These calculated values have been blurred a little, so none is exact

HfZrO4 in Pc, Al on Zr's site next to a vacancy of O, an ordered alloy
functional: approximate HSE06
thermodynamic 0/-1 level above the valence band: 4.43 eV

hexagonal La2O3 in P-3m1, nearest-neighbor pair of a zirconium atom occupying a lanthanum site and a strontium atom occupying a lanthanum site
functional: approximate HSE06
remark: the host may rearrange around Sr_La–Zr_La(+1)
location of ε(+1/0) above the valence band edge: 0.8 eV

alpha-Al2O3 in R-3c, complex of a Mg_Al substitution and Ti on the Al site
functional: approximate HSE06
transition level above valence band (+1/0): 0.16 eV

m-ZrO2, Ti on Zr's site
functional: approximate HSE06
location of ε(0/-1) above the valence band edge: 3.56 eV